These calculated values have been blurred a little, so none is exact.

Using approximate hybrid DFT (HSE06), we find that the binding energy (positive if they attract) (Sc_Al(0) + v_N(+1) → Sc_Al–v_N(+1)) for the vacancy–scandium complex (VN–ScAl) in wurtzite aluminum nitride is about 0.15 eV.
In approximate hybrid DFT (HSE06), the binding energy (positive if they attract) (H_i(+1) + O_i(0) → H_i–O_i(+1)) associated with the oxygen–hydrogen complex (Oᵢ–Hᵢ) in beta-silicon nitride is 0.16 eV.
In the case of Cl on O's site next to Ga on Al's site in alpha-Al2O3 (R-3c) (remark: some electrons of Ga_Al(-2) may be the host's own), the binding energy (positive if they attract) (Cl_O(+1) + Ga_Al(-2) → Cl_O–Ga_Al(-1)) from approximate hybrid DFT (HSE06) is about 2.0 eV.
Here the binding energy (positive if they attract) (Ca_Zr(0) + Ga_Zr(+1) → Ca_Zr–Ga_Zr(+1)) for the gallium–calcium complex (GaZr–CaZr) in m-zirconium dioxide (remark: the host may rearrange around Ca_Zr–Ga_Zr(+1); a lower state of Ca_Zr–Ga_Zr(+1) may be missing; the host may rearrange around Ca_Zr(0); the host may rearrange around Ga_Zr(+1)) is given by approximate hybrid DFT (HSE06) as about 1.27 eV.
The binding energy (positive if they attract) (Al_Sn(0) + Nb_Sn(+1) → Al_Sn–Nb_Sn(+1)) for the niobium–aluminum complex (NbSn–AlSn) in rutile tin dioxide (P4₂/mnm, No. 136), according to approximate hybrid DFT (HSE06), is about 0.26 eV.
Note on the oxygen–tantalum complex (Oᵢ–Ta_Zr) in monoclinic zirconium dioxide (remark: Ta_Zr–O_i(-2) is lower with its parts further apart): binding energy (positive if they attract) (Ta_Zr(0) + O_i(-2) → Ta_Zr–O_i(-2)) with approximate hybrid DFT (HSE06) is 0.10 eV.
Entry for Ga on Hf's site next to Ti on Hf's site in HfZrO4 (Pc, an ordered alloy) (remark: some electrons of Ga_Hf–Ti_Hf(-4) may be the host's own; the host may rearrange around Ga_Hf–Ti_Hf(-4)): approximate DFT (r2SCAN) binding energy (positive if they attract) (Ga_Hf(-2) + Ti_Hf(-2) → Ga_Hf–Ti_Hf(-4)) = -0.4 eV.
For a system consisting of the tungsten–magnesium complex (WHf–MgHf) in monoclinic ordered Hf₀.₅Zr₀.₅O₂ (Pc, No. 7, modeled as an ordered alloy), the approximate PBE0 binding energy (positive if they attract) (Mg_Hf(-2) + W_Hf(+2) → Mg_Hf–W_Hf(0)) is 0.75 eV.
